Rough figures, taken from calculations and perturbed at random

formula; system; method; kinetic barrier to long-range diffusion (along [0 0 1]) [eV]
SnO2; Al(i), q = +3, rutile; approximate HSE06; 0.02